compound	method	energy per unit interface area [J/m²]
Hf on ZnS(001)	ML-r²SCAN	-0.83
In2AsP (110)/LaZn interface	ML-r²SCAN	-1.90